Calculated results with some random noise added

Crystal	Symmetry	Case	Functional	Result
HfZrO4	Pc	Y atom occupying a Zr site next to an Y_Zr substitution, an ordered alloy	approximate HSE06	position of the 0/-2 level above the VBM 0.82 eV
monoclinic HfO2	-	first-neighbour pair formed by La occupying one Hf site and Zr at a site normally held by Hf	approximate HSE06	0/-1 charge-state transition energy above the VBM 0.69 eV
monoclinic ZrO2	-	Si on Zr's site next to a vacancy of O	approximate HSE06	transition level for +2/0 relative to the VBM 4.43 eV
zircon-type HfSiO4	-	F in place of one O atom paired with an Y_Hf substitution	approximate HSE06	transition level above valence band (+1/0) -0.11 eV
h-BN	P63/mmc	B in place of one N atom next to an O atom occupying a N site	approximate HSE06	location of ε(0/-1) above the valence band edge 3.73 eV